ML estimates for known or invented materials (not first-principles results)

We ran ML-r2SCAN on Y4Ni3Ag [Pmm2, no. 25] and found that its optical absorption per unit volume of a small spherical particle in water between 400 and 700 nm is 20.1 μm²/μm³.
When Eu2Mg5Fe5 [F-43m, no. 216] is calculated with ML-r2SCAN, the optical absorption per unit volume of a small spherical particle in water between 400 and 700 nm is 17.3 μm²/μm³.
We ran ML-r2SCAN on GaHf4N4 [I4/m] and found that its optical absorption per unit volume of a small spherical particle in water between 400 and 700 nm is 19.5 μm²/μm³.
When Pd4CuGaZn [P4/mmm, no. 123] is calculated with ML-r2SCAN, the optical absorption per unit volume of a small spherical particle in water between 400 and 700 nm is 21.1 μm²/μm³.